Crystal, Method, Remark, Hole barrier from the first layer into the second [eV]
interface of Al0.125In0.875P with GaP0.3125As0.6875 (substrate: InP0.75Sb0.25(110)), ML-HSE06 + SOC, this method failed a lab check, -0.54
Al0.4375Ga0.5625N/In0.0625Al0.375Ga0.5625N on AlN(0001), ML-HSE06 + SOC, this method failed a lab check, -0.22